Estimated by a model fitted to DFT

Calculations on Zn_Si bound to a nearest-neighbour Si vacancy in the -2 charge state in 4H-SiC with surrogate r2SCAN yield a migration barrier of 3.4 eV.
Calculations on the H_i-Li_i pair in monoclinic HfO2 with ML-estimated HSE06 (remark: shallow levels aren't counted) yield a 0/-2 level, VBM-referenced of 5.69 eV.